Surrogate-model predictions

Formula, Space group, Case, Functional, Result
monoclinic ZrO2, -, Ge at a Zr site paired with Zn at a Zr site, estimated HSE06, pair binding energy for a Fermi level at the host's own trapped hole's level 0.34 eV
CaF2, Fm-3m, Ti substituting for Ca next to a vacant Ca site, ML-HSE06, binding energy associated with Ti_Ca(+2) + v_Ca(-2) → Ti_Ca–v_Ca(0) 1.9 eV
monoclinic HfO2, -, Ni occupying one Hf site next to the Fe_i defect, ML-predicted HSE06, energy released by the reaction Ni_Hf(-3) + Fe_i(0) → Ni_Hf–Fe_i(-3) 0.95 eV
silicon, -, single Fe atom replacing Si and interstitial N side by side, surrogate HSE06, energy released by the reaction Fe_Si(0) + N_i(-1) → Fe_Si–N_i(-1) 0.94 eV
bixbyite In2O3, -, Ag_In-V_In complex, estimated HSE06, binding energy (positive if they attract) (Fermi level at the conduction band's bottom) -0.91 eV
alpha-quartz GeO2, P3121, first-neighbour pair formed by one Sn atom in place of a host Ge atom and the Li-on-Ge substitution, surrogate HSE06, "energy lowering upon pairing, Li_Ge(-3) + Sn_Ge(0) → Li_Ge–Sn_Ge(-3) 0.14 eV"
4H-SiC, -, substitutional lutetium on the carbon sublattice next to sulfur substituting for carbon, estimated HSE06, binding energy (positive if they attract) (between neutral defects) 1.5 eV
zinc-blende InP, F-43m, F_P-F_i pair, surrogate HSE06, binding energy (positive if they attract) (Fermi level at the valence band's top) 1.38 eV
α-quartz SiO2, P3221, Al_Si-Se_O pair, ML-predicted HSE06, fixed-charge binding energy for Al_Si(-1) + Se_O(+1) → Al_Si–Se_O(0) 1.81 eV
B4 ZnO, -, one Ca atom in place of a host Zn atom with one P atom in place of a host O atom as its nearest neighbour, surrogate HSE06, binding energy (attraction positive) for Ca_Zn(0) + P_O(-1) → Ca_Zn–P_O(-1) -0.39 eV
wurtzite AlN, P63mc, Se on N's site next to Ta on Al's site, surrogate HSE06, binding energy (positive if they attract) (between neutral defects) 1.32 eV
HfZrO4, Pc, "Cd on Zr's site next to La on Hf's site, an ordered alloy", estimated HSE06, binding energy (positive if they attract) (between neutral defects) 0.83 eV
hexagonal La2O3, -, Mo on La's site next to interstitial K, ML-HSE06, charge-neutral pair binding energy 1.36 eV
wurtzite BeO, P63mc, C_O-F_O pair, ML-estimated HSE06, binding energy in the neutral charge state 5.21 eV
corundum (Al2O3), -, La on Al's site next to S on O's site, ML-predicted HSE06, stabilization energy of the pair in La_Al(0) + S_O(+1) → La_Al–S_O(+1) 0.84 eV
β-Si3N4, -, Be substituting for Si in the first coordination shell of Sn substituting for Si, ML-HSE06, binding energy of the -2 complex 0.13 eV